Surrogate-model predictions

compound, symmetry, system, theory, remark, result
wurtzite GaN, -, O on N's site next to interstitial Cr, ML-HSE06, shallow levels aren't counted, ε(+2/+1) above the valence band maximum 1.93 eV
Cu2O, Pn-3m, substitutional Mg on the Cu site and the K interstitial side by side, ML-predicted HSE06, -, binding energy in the neutral charge state -0.81 eV
GaAs, F-43m, "-1 state of Cl_As with a neighbouring V_As, zinc-blende", ML-HSE06, -, hopping barrier for long-range diffusion 2.71 eV
zinc-blende SiGe, F-43m, "Ru on Ge's site next to Sn on Ge's site, an ordered alloy", ML-estimated HSE06, -, "complex binding energy, Ru_Ge(+1) + Sn_Ge(0) → Ru_Ge–Sn_Ge(+1) 0.09 eV"